Estimates for ideal, clean interfaces

PrCd(110) [Pm-3m] deposited on Tb₂O₂Te(103) [I4/mmm]
functional: estimated r2SCAN+rVV10
remark: this method failed a lab check: work of separation
work of interfacial separation: 1.44 J/m2

BaSiO₃(001) [P2₁2₁2₁] deposited on Xe(110) [Fm-3m]
functional: estimated r2SCAN+rVV10
work of interfacial separation: 0.16 J/m2

WC(10-10) [P-6m2] deposited on LiI(100) [Fm-3m]
functional: estimated r2SCAN+rVV10
remark: this method failed a lab check: work of separation
work of interfacial separation: 0.39 J/m2

LaH₂(110) [Fm-3m] deposited on V₃S(110) [I-42m]
functional: estimated r2SCAN+rVV10
work of interfacial separation: 1.62 J/m2

MnGa(001) [P4/mmm] deposited on Ta(111) [Im-3m]
functional: estimated r2SCAN+rVV10
work of interfacial separation: 4.37 J/m2

V(100) [Im-3m] deposited on NaCl(100) [Fm-3m]
functional: estimated r2SCAN+rVV10
remark: this method failed a lab check: work of separation
work of interfacial separation: 0.33 J/m2

BiGaO₃(001) [Pcca] deposited on CdP₂(100) [Pna2₁]
functional: estimated r2SCAN+rVV10
work of interfacial separation: 0.91 J/m2

Pb(001) on Si3N4(10−10) (α-silicon nitride structure)
functional: estimated r2SCAN+rVV10
remark: this method failed its lab check
work of separation (WoS): 1.26 J/m2

MgSiN₂(100) [Pna2₁] deposited on CuAlS₂(101) [I-42d]
functional: estimated r2SCAN+rVV10
work of interfacial separation: 1.45 J/m2

Fe₂B(101) [I4/mcm] deposited on TiSi₂(001) [Cmcm]
functional: estimated r2SCAN+rVV10
work of interfacial separation: 3.69 J/m2

Sr₂TiO₄(001) [I4/mmm] deposited on SnF₄(001) [I4/mmm]
functional: estimated r2SCAN+rVV10
work of interfacial separation: 0.54 J/m2

Pmmn Ag3Sn(100) on P6/mmm ThIr5(0001)
functional: estimated r2SCAN+rVV10
work of interfacial separation: 3.55 J/m2

P4/mmm CoPt(001) on R-3m CuAlO2(11-20)
functional: estimated r2SCAN+rVV10
remark: this method failed a lab check: work of separation
work of interfacial separation: 1.57 J/m2

CuTe(001) [Pmmn] deposited on GaN(10-10) [P6₃mc]
functional: estimated r2SCAN+rVV10
remark: this method failed a lab check: work of separation
work of interfacial separation: 0.39 J/m2

Po(100) [Pm-3m] deposited on ZrSi(001) [Cmcm]
functional: estimated r2SCAN+rVV10
work of interfacial separation: 1.3 J/m2

PaAs(100) [Fm-3m] deposited on CdZnTe₂(001) [P-4m2] [zincblende (100)]
functional: estimated r2SCAN+rVV10
remark: this method failed a lab check: work of separation
work of interfacial separation: 0.74 J/m2